Estimates, from a fitted model

# ML-estimated thermal conductivity [W/m·K]; ML-estimated modulus of compression [GPa]; ML-estimated linear thermal expansion coefficient [10⁻⁶ K⁻¹]; ML-estimated average atomic volume [Å³/atom]
SrY1.92La0.08O4 (Pnma) 2.6, 120, 11.2, 14.72
CeCo4Sb12 2.9, 92, 11.3, 22.4
TlAsO2 1.6, 24.2, 20.5, 18.57
Cu0.1Ag0.9I 0.24, 25.0, 19.1, 32.8
PdCl4 3.3, 15.7, 26.4, 24.2
GeP0.5ZnAs1.5 5.5, 73, 7.5, 21.8
K0.3Rb0.7Br 1.8, 14.3, 38.8, 39.6
Pb0.78Ge0.22S 0.64, 34.9, 16.3, 25.6